compound & symmetry & system & theory & remark & result \\
\hline
amorphous SiO$_2$/HfO$_2$ gate stack with 75% Be–25% P oxide dipole layer & - & - & ML-r²SCAN & a learned potential made the glass; this method failed a lab check; the HfO2 is largely crystalline & change in threshold voltage 0.016 V \\
melt-quenched amorphous 85.7ZnO·7.4Ga$_2$O$_3$·6.9In$_2$O$_3$ & - & - & ML-r²SCAN+rVV10 & a learned potential made the glass & per-atom formation energy -1.64 eV per atom \\
R-3m RbNdS2(0001) on F-43m GaAs(111)A, fit 2 & - & - & ML-r²SCAN+rVV10 with HSE06 band edges & 4f levels left out & valence band offset ΔE$_v$ (positive if lower in GaAs) 0.79 eV \\
W(110) in contact with polar orthorhombic hafnia-type ZrO$_2$(210) & - & - & ML-r²SCAN+rVV10 with HSE06 band edges & - & Schottky barrier height for electrons 1.70 eV \\
(100)-oriented F3 Ga1 H3 N1 surface & Aem2, no. 39 & from the bulk band edges & ML-HSE & - & IP 10.02 eV \\
Hf(0001) in contact with Y$_2$Si$_2$O$_7$(111) & - & - & ML-r²SCAN+rVV10 with HSE06 band edges & - & Schottky barrier height for electrons 1.69 eV \\
Ag2 O1 S1 Sr4 Te4 & P$\bar{1}$, no. 2 & - & ML-r²SCAN+rVV10 & - & average electron effective mass 0.43 m0 \\
Ca1 Cu1 O2 & I4$_1$/amd, no. 141 & - & ML-r²SCAN+U and HSE06 & - & high-frequency dielectric constant 4.56 \\
melt-quenched amorphous Ta$_{39}$B$_{32}$Te$_{29}$ & - & - & ML-r²SCAN+rVV10 & a learned potential made the glass & per-atom formation energy -0.25 eV per atom \\
Hf3 Ni1 O1 & Cmcm, no. 63 & - & ML-r²SCAN & - & modulus of rigidity (G) 88 GPa \\
Bi1 I1 O18 Pt4 Sm3 Y1 & R$\bar{3}$m, no. 166 & - & ML-r²SCAN+rVV10 & - & modulus of rigidity (G) 81 GPa \\
indium(II) sulfide (InS) & P$\bar{6}$m2, no. 187 & neutral S monovacancy (V$_\text{S}$), S-rich & ML-r²SCAN+rVV10 & - & ΔE$_f$ 2.50 eV \\